Estimated by a model fitted to DFT

ML-HSE06 run on wurtzite ZnO, nearest-neighbour pair of C at a site normally held by O and a single N interstitial finished: binding energy (positive if they attract) (C_O(0) + N_i(0) → C_O–N_i(0)) = 1.49 eV
ML-HSE06 run on cubic Sc2O3, Ti_Sc-Ti_Sc complex finished: binding energy (positive if they attract) (Ti_Sc(+1) + Ti_Sc(+1) → Ti_Sc–Ti_Sc(+2)) = -0.09 eV